Surrogate-model predictions

[estimated HSE06] HfO2 (space group Pca21), single La atom replacing Hf as a nearest neighbour of F substituting for O: binding energy, neutral complex from neutral partners = 5.33 eV
[ML-predicted HSE06] hexagonal GaN, As-on-N substitution with Te occupying one N site as its nearest neighbour: binding energy, neutral complex from neutral partners = 0.07 eV
[ML-predicted HSE06] silicon, P_Si-Co_i pair: fixed-charge binding energy (q = +2) = -0.53 eV
[estimated HSE06] monoclinic ZrO2 (space group P21/c), first-neighbour pair formed by As at a site normally held by O and Y occupying one Zr site: energy gain upon As_O(+2) + Y_Zr(-1) → As_O–Y_Zr(+1) = 0.67 eV
[estimated HSE06] 4H-SiC (space group P63mc), one Te atom in place of a host C atom in the first coordination shell of Sc occupying one Si site: pair binding energy (Sc_Si(-1) + Te_C(0) → Sc_Si–Te_C(-1)) = 0.49 eV
[surrogate HSE06] α-quartz SiO2, Li_i interstitial beside antimony replacing a silicon atom: energy lowering upon pairing, Sb_Si(-1) + Li_i(+1) → Sb_Si–Li_i(0) = 1.76 eV